{"formula": "InAs0.625P0.375/In0.875Ga0.125P on InP(001)", "xc": "ML-HSE06+SOC", "remark": "this method failed a lab check", "conduction band offset (In0.875Ga0.125P relative to InAs0.625P0.375) [eV]": 0.31}
{"formula": "Zn0.125Cd0.875S0.5625Te0.4375/GaAs on GaAs(001)", "xc": "ML-HSE06+SOC", "remark": "this method failed a lab check", "conduction band offset (GaAs relative to Zn0.125Cd0.875S0.5625Te0.4375) [eV]": 0.26}
{"formula": "Si1−xGex (x = 0.03125)/GaAs1−xPx (x = 0.5) on GaAs(001)", "xc": "ML-HSE06+SOC", "remark": "this method failed a lab check", "conduction band offset (GaAs0.5P0.5 relative to Si0.96875Ge0.03125) [eV]": 0.83}
{"formula": "InxGa1−xP (x = 0.25)/Ge1−xSnx (x = 0.125) on GaAs(110)", "xc": "ML-HSE06+SOC", "remark": "this method failed a lab check", "conduction band offset (Ge0.875Sn0.125 relative to In0.25Ga0.75P) [eV]": -0.44}
{"formula": "ZnxCd1−xSe (x = 0.4375)/AlP on InP(001)", "xc": "ML-HSE06+SOC", "remark": "this method failed a lab check", "conduction band offset (AlP relative to Zn0.4375Cd0.5625Se) [eV]": 0.19}
{"formula": "GaAs/GaP on GaAs(001)", "xc": "ML-HSE06+SOC", "remark": "this method failed a lab check", "conduction band offset (GaP relative to GaAs) [eV]": 0.02}
{"formula": "InxGa1−xAs (x = 0.8125)/InxGa1−xSb (x = 0.1875) on GaSb(110)", "xc": "ML-HSE06+SOC", "remark": "this method failed a lab check", "conduction band offset (In0.1875Ga0.8125Sb relative to In0.8125Ga0.1875As) [eV]": 0.93}
{"formula": "AlAs0.1875P0.1875Sb0.625/Al0.5625In0.4375As0.375Sb0.625 on InP(110)", "xc": "ML-HSE06+SOC", "remark": "this method failed a lab check", "conduction band offset (Al0.5625In0.4375As0.375Sb0.625 relative to AlAs0.1875P0.1875Sb0.625) [eV]": -0.04}
{"formula": "In0.0625Al0.9375As0.375P0.625/ZnS on InAs(001)", "xc": "ML-HSE06+SOC", "remark": "this method failed a lab check", "conduction band offset (ZnS relative to In0.0625Al0.9375As0.375P0.625) [eV]": -0.01}
{"formula": "In0.1875Al0.8125As/Al0.4375Ga0.5625As on InP(110)", "xc": "ML-HSE06+SOC", "remark": "this method failed a lab check", "conduction band offset (Al0.4375Ga0.5625As relative to In0.1875Al0.8125As) [eV]": -0.33}
{"formula": "Si1−xGex (x = 0.125)/Si1−xGex (x = 0.0625) on Si0.75Ge0.25(001)", "xc": "ML-HSE06+SOC", "remark": "this method failed a lab check", "conduction band offset (Si0.9375Ge0.0625 relative to Si0.875Ge0.125) [eV]": -0.05}
{"formula": "AlAs1−xSbx (x = 0.4375)/GaAs1−xSbx (x = 0.3125) on InP(001)", "xc": "ML-HSE06+SOC", "remark": "this method failed a lab check", "conduction band offset (GaAs0.6875Sb0.3125 relative to AlAs0.5625Sb0.4375) [eV]": -0.50}
{"formula": "InP/InAs1−xPx (x = 0.9375) on GaSb(001)", "xc": "ML-HSE06+SOC", "remark": "this method failed a lab check", "conduction band offset (InAs0.0625P0.9375 relative to InP) [eV]": -0.02}
{"formula": "CdS1−xTex (x = 0.25)/AlAs1−xPx (x = 0.125) on CdS(001)", "xc": "ML-HSE06+SOC", "remark": "this method failed a lab check", "conduction band offset (AlAs0.875P0.125 relative to CdS0.75Te0.25) [eV]": 0.66}
{"formula": "InxGa1−xP (x = 0.3125)/AlxGa1−xAs (x = 0.125) on GaAs(001)", "xc": "ML-HSE06+SOC", "remark": "this method failed a lab check", "conduction band offset (Al0.125Ga0.875As relative to In0.3125Ga0.6875P) [eV]": -0.18}
{"formula": "CdS0.5Se0.5/In0.6875Ga0.3125As0.125Sb0.875 on GaSb(001)", "xc": "ML-HSE06+SOC", "remark": "this method failed a lab check", "conduction band offset (In0.6875Ga0.3125As0.125Sb0.875 relative to CdS0.5Se0.5) [eV]": 0.23}